Surrogate-model predictions for materials that may not exist (not calculations)

| crystal | space group | system | functional | heat of solution from its element [eV] |
|---|---|---|---|---|
| iridium (Ir) | Fm-3m, No. 225 | isolated Co solute atom | ML-r²SCAN | 0.12 |
| hafnium (Hf) | P63/mmc, No. 194 | isolated Ni solute atom | ML-r²SCAN | 0.69 |
| Re | P63/mmc | dilute Cu solute | ML-r²SCAN | 0.74 |
| α-aluminum | - | isolated P solute atom | ML-r²SCAN | 0.69 |